# Values estimated by a neural network (not calculations)

ML-r2SCAN+rVV10 run on film of NaHoS2(10-14) (R-3m) on InGaP2(001) (P-4m2) [zincblende (100)] (remark: this method failed a lab check) finished: work of separation = 0.95 J/m²
ML-r2SCAN on a learned potential's paths run on Y2InCo (P63/mmc), Co migration by the interstitial mechanism, path: the easiest finished: activation barrier for hopping = 0.81 eV